Values estimated by a neural network for real and hypothetical materials:

With ML-r2SCAN+U, we obtain for LiAc2CoO6 (space group I4/mmm) a Θ_CW of -14 K.